Surrogate-model predictions

[ML-HSE06 hybrid DFT] 4H-SiC [P63mc], B on Si's site next to Mg on Si's site: E_bind (positive = bound) for (B_Si–Mg_Si)^{3-} formed from B_Si^{-} + Mg_Si^{2-} = -0.86 eV
[surrogate HSE06 hybrid DFT] HfO2 [Pca21, orthorhombic], defect pair of a Te-on-O substitution and a C-on-O substitution: E_bind (positive = bound) for (C_O–Te_O)^{2-} formed from C_O^{2-} + Te_O^{0} = 0.5 eV